amorphous silicon phosphorus oxynitride (Si<sub>0.86</sub>P<sub>0.14</sub>O<sub>0.868</sub>N<sub>0.801</sub>) | ML-r2SCAN+rVV10 (remark: a learned potential made the glass) | Young's modulus 151 GPa
Sc<sub>5</sub>MnAs<sub>5</sub>S<sub>2</sub> (space group P2<sub>1</sub>/c) | ML-r2SCAN+rVV10 | shear modulus 53 GPa